ML-DFT-HSE06 predicts that a silicon-for-phosphorus substitution (SiP) in BaGe2P2 [P42mc] (remark: further charges may be stable) has a transition level above valence band (0/-1) of 0.51 eV.
ML-r2SCAN with HSE06 band edges gives a barium-for-cesium substitution (BaCs) in CsRbPt [P63/mmc] (remark: further charges may be stable) a transition level above valence band (0/-1) of 2.07 eV.
ML-DFT-HSE06 predicts that N on Bi's site in Bi2Te3 [R-3m] (remark: further charges may be stable) has a transition level above valence band (0/-1) of 0.40 eV.
ML-r2SCAN with HSE06 band edges gives a silicon-for-phosphorus substitution (SiP) in BaP10 [Cmc21] (remark: further charges may be stable) a transition level above valence band (0/-1) of 0.91 eV.
ML-r2SCAN with HSE06 band edges predicts that a copper-for-aluminum substitution (CuAl) in Ca3AlN3 [P21/c] (remark: further charges may be stable) has a transition level above valence band (0/-1) of 1.54 eV.
ML-r2SCAN with HSE06 band edges gives Si vacancy in BaSi2O5 [Cmce] (remark: further charges may be stable) a transition level above valence band (0/-1) of 1.95 eV.
ML-DFT-HSE06 gives a chlorine-for-sulfur substitution (ClS) in SiS2 [Ibam] (remark: further charges may be stable) a transition level above valence band (0/-1) of 2.82 eV.
ML-r2SCAN+rVV10 with HSE06 band edges gives a carbon-for-arsenic substitution (CAs) in InAlAs2 [I-42d] (remark: further charges may be stable) a transition level above valence band (0/-1) of 0.03 eV.
ML-DFT-HSE06 gives an aluminum-on-nitrogen antisite defect (AlN) in ScAl3N4 [Cm] (remark: further charges may be stable) a transition level above valence band (0/-1) of 3.59 eV.
ML-r2SCAN+rVV10 with HSE06 band edges predicts that an arsenic-for-selenium substitution (AsSe) in Ag3NbSe2S2 [Cmm2] (remark: further charges may be stable) has a transition level above valence band (0/-1) of 0.82 eV.
ML-DFT-HSE06 gives V on Mo's site in MoSeS [P-6m2] (remark: further charges may be stable) a transition level above valence band (0/-1) of 0.13 eV.
ML-r2SCAN with HSE06 band edges predicts that interstitial fluorine (F_i) in FeF3 [P21/c] (remark: further charges may be stable) has a transition level above valence band (0/-1) of 2.40 eV.
ML-DFT-HSE06 gives a nitrogen-for-sulfur substitution (NS) in Ag2BeGeS4 [I-4] (remark: further charges may be stable) a transition level above valence band (0/-1) of 0.51 eV.
ML-r2SCAN+rVV10 with HSE06 band edges predicts that a magnesium-for-aluminum substitution (MgAl) in CuZn2AlTe4 [I-42m] (remark: further charges may be stable) has a transition level above valence band (0/-1) of 0.05 eV.
ML-r2SCAN with HSE06 band edges predicts that a fluorine-for-oxygen substitution (FO) in BaPdTeO6 [P312] (remark: further charges may be stable) has a transition level above valence band (0/-1) of 2.86 eV.
ML-r2SCAN with HSE06 band edges gives a barium-site vacancy (VBa) in barium tetragermanate-type BaSi4O9 [P321] (remark: further charges may be stable) a transition level above valence band (0/-1) of 1.22 eV.
ML-r2SCAN with HSE06 band edges predicts that Cd vacancy in Cd2Si2As3P [C2] (remark: further charges may be stable) has a transition level above valence band (0/-1) of 0.10 eV.
ML-DFT-HSE06 gives a silver-site vacancy (VAg) in Al2Cd4Ag2S7O [Cm] (remark: further charges may be stable) a transition level above valence band (0/-1) of 0.27 eV.
ML-DFT-HSE06 gives Ti on Ta's site in Li2TaO3 [P21/m] (remark: further charges may be stable) a transition level above valence band (0/-1) of 0.66 eV.
ML-DD-RSH-CAM predicts that a silicon-for-vanadium substitution (Si_V) in TaVO5 [P21/c] (remark: further charges may be stable) has a transition level above valence band (0/-1) of 1.74 eV.
ML-DFT-HSE06 predicts that a tin-for-antimony substitution (SnSb) in Ti2Li2GaSb [I-42d] (remark: further charges may be stable) has a transition level above valence band (0/-1) of 0.08 eV.
ML-DFT-HSE06 predicts that Li on Ca's site in CaZn(CS3)2 [R-3] (remark: further charges may be stable) has a transition level above valence band (0/-1) of 0.44 eV.
ML-DFT-HSE06 gives a nitrogen-site vacancy (VN) in RaSiN2 [Cmce] (remark: further charges may be stable) a transition level above valence band (0/-1) of 3.14 eV.
ML-DFT-HSE06 predicts that a copper-for-magnesium substitution (CuMg) in MgF2 [Pnma] (remark: further charges may be stable) has a transition level above valence band (0/-1) of 5.71 eV.
ML-DFT-HSE06 gives a nickel-for-hafnium substitution (NiHf) in Hf2TeS6 [C2/m] (remark: further charges may be stable) a transition level above valence band (0/-1) of 0.34 eV.
ML-r2SCAN with HSE06 band edges gives an oxygen-for-arsenic substitution (OAs) in ZnGeAs2 [I-42d] (remark: further charges may be stable) a transition level above valence band (0/-1) of 0.44 eV.
ML-DD-RSH-CAM predicts that a gold-for-germanium substitution (AuGe) in Ba2GeTe2Se2 [P21/m] (remark: further charges may be stable) has a transition level above valence band (0/-1) of 0.79 eV.
ML-DFT-HSE06 predicts that Al on Ge's site in Ru2Ge3 [Pbcn] (remark: further charges may be stable) has a transition level above valence band (0/-1) of 0.00 eV.
ML-r2SCAN+rVV10 with HSE06 band edges gives Al on Sn's site in MgSnSb2 [I-42d] (remark: further charges may be stable) a transition level above valence band (0/-1) of 0.01 eV.
ML-r2SCAN+rVV10 with HSE06 band edges gives a lithium-for-cadmium substitution (LiCd) in CdAlSbTe [R3m] (remark: further charges may be stable) a transition level above valence band (0/-1) of 0.06 eV.
ML-r2SCAN+rVV10 with HSE06 band edges predicts that Te vacancy in InAlTe2 [P-6m2] (remark: further charges may be stable) has a transition level above valence band (0/-1) of 0.63 eV.